All results below come from a machine-learned surrogate that estimates what the named method would give; none is a calculation or measurement. Some random noise has been added.

The ML-predicted HSE06 hybrid DFT data give the interstitial binding energy (relative to the existing neutral cluster and a distant neutral interstitial, positive if bound) for S at an interstitial site trapped by the dopant-decorated vacancy N4V in Si (silicon) as about 1.57 eV.
The value we adopt for the ML-predicted HSE06 hybrid DFT vacancy-dopant cluster binding energy (amount by which the neutral cluster lies below all its isolated neutral parts) of the vacancy-centred SiNV cluster in Ge is about 1.7 eV.
For the trapping energy (energy released when the neutral cluster binds one more neutral interstitial) of a vacancy decorated with three Sb on adjacent substitutional sites in diamond cubic Si (Fd-3m) after capturing an extra Hf atom between lattice sites, ML-predicted HSE06 hybrid DFT yields 2.35 eV.
The short answer is that the ML-predicted HSE06 hybrid DFT total association energy (energy released when the vacancy and all dopants come together, all species neutral) for the dopant-decorated vacancy Se2ZnV in diamond-cubic germanium is about 5.7 eV.
Using ML-predicted HSE06 hybrid DFT, we find that the trap binding energy (last interstitial only, all species neutral, positive if trapped) for an extra B atom between lattice sites added to a vacancy whose nearest neighbours include three As in Si-I is about 5.0 eV.
Evaluating the interstitial trapping energy (energy before capture minus energy after, neutral charge states throughout) for interstitial Fe held at a complex of one vacancy and four Te on adjoining lattice sites in diamond cubic Si (Fd-3m) with ML-predicted HSE06 hybrid DFT gives 0.86 eV.
The ML-predicted HSE06 hybrid DFT value of the complex binding energy (neutral pair from neutral constituents, positive if bound) for iron at the germanium position next to niobium at the silicon position (FeGe–NbSi) in zincblende Si0.5Ge0.5 (an ordered alloy) is 2.58 eV.
Entry for a vacant site bordered by one Ga in substitutional positions in α-germanium with Ni at an interstitial site attached: ML-predicted HSE06 hybrid DFT incremental binding energy (separate cluster and interstitial minus the combined complex, all neutral) = 3.0 eV.
